Estimated by a model fitted to DFT

Compound  Theory  Remark  Work of separation [J/m^2]
hexagonal Zr3Al3C5(0001) covered by face-centered cubic lead(100)  surrogate r²SCAN+rVV10  -  1.54
cubic indium antimonide (110) covered by cubic tetrairon nitride (111)  surrogate r²SCAN+rVV10  this method failed a lab check: work of separation  2.18
orthorhombic SrCaGe(100) covered by cubic TmMg(100)  surrogate r²SCAN+rVV10  this method failed a lab check: work of separation  1.28
cubic cobalt disilicide (111) covered by MgCu2-type ScNi2(110)  surrogate r²SCAN+rVV10  -  4.35
orthorhombic SrCaGe(001) covered by orthorhombic BaPd(010)  surrogate r²SCAN+rVV10  this method failed a lab check: work of separation  0.75
I4/mcm Ta5Si3(101) on Pm-3m ScAl3(111)  surrogate r²SCAN+rVV10  -  3.24
Fm-3m BaO(100) on Pbca PdS2(001)  surrogate r²SCAN+rVV10  -  0.54
magnesium(0001) on CuAl2-structured ditungsten boride (101)  surrogate r²SCAN+rVV10  this method has passed no lab check, and failed one on pairs that react  2.81
tetragonal cadmium germanium arsenide (110) covered by hexagonal chromium antimonide (10-10)  surrogate r²SCAN+rVV10  this method failed a lab check: work of separation  1.32
monoclinic Ag2SiS3(001) covered by NaCl-type lithium iodide (100)  surrogate r²SCAN+rVV10  -  0.27
R-3m Bi(0001) on R-3m NaN3(01-12)  surrogate r²SCAN+rVV10  this method failed a lab check: work of separation  0.22
cubic indium arsenide (111)A covered by rhombohedral zinc metagermanate (0001)  surrogate r²SCAN+rVV10  -  0.78